# Neural-network predictions for known or invented materials (not calculations)

With ML-r2SCAN+rVV10 with HSE06 band edges, we obtain for tetragonal TiAl (110)/hexagonal CuAlO$_2$ (10$\bar{1}$0) (remark: this method failed a lab check) an electron barrier height of 1.49 eV. With ML-r²SCAN, we obtain for melt-quenched amorphous Ti–Co–Al (63 at.% Ti, 24 at.% Co and 13 at.% Al) (remark: a learned potential made the glass; the modulus is about 15% above a fully relaxed glass's) a Young modulus of 112 GPa.